Machine-learning estimates, not calculations

monoclinic ZrO2, W_Zr substitution beside Mg at a Zr site by estimated HSE06 → binding energy for E_F pinned at the host's own trapped hole's level -0.22 eV
zinc-blende GaP (F-43m), Li on the Ga site paired with a H atom at an interstitial site by estimated HSE06 → binding energy (positive if they attract) (between neutral defects) 2.84 eV
alpha-quartz SiO2 (P3221), complex of S in place of one O atom and Zn at a Si site by ML-HSE06 → binding energy of the neutral pair 4.07 eV
Hf0.5Zr0.5O2 in hafnia's polar orthorhombic form, with Hf and Zr in alternate (001) planes, 1NN complex of a single Te atom replacing O with the Si_Hf substitutional defect by ML-estimated HSE06 → binding energy (positive if they attract) (between neutral defects) 1.88 eV
alpha-GaN, first-neighbour pair formed by an extra Na atom between lattice sites and C on the N sublattice by surrogate HSE06 → binding energy (positive if they attract) (C_N(-1) + Na_i(+1) → C_N–Na_i(0)) 0.65 eV
tetragonal SrTiO3 (I4/mcm), single Zr atom replacing Sr and an interstitial Cl atom side by side by ML-predicted HSE06 → neutral-state association energy 1.03 eV
bixbyite In2O3, S_O-Sr_In pair by surrogate HSE06 (remark: shallow levels aren't counted) → location of ε(+5/+3) above the valence band edge 1.14 eV
wurtzite AlN (P63mc), Ta on Al's site next to interstitial Mn by surrogate HSE06 → binding energy (positive if they attract) (between neutral defects) 1.17 eV